Surrogate-model predictions

Within ML-HSE06, B substituting for Hf next to a Lu_Hf substitution in polar orthorhombic HfO2 is found to have a charge-conserving binding energy for B_Hf(-1) + Lu_Hf(-1) → B_Hf–Lu_Hf(-2) of 0.14 eV.

Within ML-HSE06, a complex of tungsten at an aluminum site and zirconium on the aluminum site in corundum (Al2O3) is found to have a binding energy (positive if they attract) (W_Al(+2) + Zr_Al(+1) → W_Al–Zr_Al(+3)) of -0.68 eV.